Rough figures, taken from calculations and perturbed at random

* crystalline InGaZnO4, with Ga and Zn ordered in rows, single Li atom replacing Zn in the first coordination shell of substitutional W on the In site: approximate HSE06 transition level above valence band (+1/0) 3.03 eV
* sinoite (Si2N2O), nearest-neighbor pair of O at a N site and N at an O site: approximate HSE06 (+1/0) level measured from the valence band maximum 1.12 eV
* monoclinic ZrO2 [P21/c], Si substituting for Zr immediately neighbouring the Ti_Zr substitutional defect: approximate HSE06 (remark: some electrons of Si_Zr–Ti_Zr(-2) may be the host's own) transition level above valence band (-1/-2) 5.11 eV
* C [Fd-3m], nearest-neighbor pair of substitutional boron on the carbon sublattice and aluminum in place of one carbon atom: approximate HSE06 transition level above valence band (0/-1) 2.05 eV
* monoclinic HfO2, Ta substituting for Hf beside Lu at a Hf site: approximate HSE06 (0/-1) level measured from the valence band maximum 4.69 eV
* Si-I, S atom occupying a Si site next to a F_i interstitial: approximate HSE06 E(+1/0) − E_VBM 1.26 eV
* 4H-SiC [P63mc], aluminum on the silicon site next to a vacant silicon site: approximate HSE06 (remark: Al_Si–v_Si(+1) can rearrange into a lower defect; Al_Si–v_Si(0) can rearrange into a lower defect; Al_Si–v_Si can rearrange into a lower defect; at or just beyond a band edge in HSE06) transition level above valence band (+1/0) -0.02 eV
* germanium, C on the Ge sublattice as a nearest neighbour of an interstitial F atom: approximate HSE06 transition level above valence band (+1/-1) 0.35 eV
* theta-Al2O3, N atom occupying an O site beside Mg substituting for Al: approximate HSE06 +1/0 thermodynamic level (from VBM) 1.83 eV
* HfSiO4 [I41/amd], 1NN complex of H at an interstitial site with the Si-on-Hf substitution: approximate HSE06 (remark: some electrons of Si_Hf–H_i(-3) may be the host's own) thermodynamic charge transition level (-1/-3) from the valence band 6.78 eV
* wurtzite ZnO [P63mc], zinc vacancy beside gallium on the zinc site: approximate HSE06 ε(0/-1) referenced to the valence band edge 0.6 eV
* wurtzite GaN, vacancy left by a missing Ga atom paired with As occupying one N site at nearest-neighbour distance: approximate HSE06 (remark: As_N–v_Ga can rearrange into a lower defect) location of ε(-1/-2) above the valence band edge 2.75 eV